Neural-network predictions for materials that may not exist:

formula; symmetry; theory; estimated band gap [eV]
InLi₃Cs₂O₄; C2; ML-HSE06; 4.3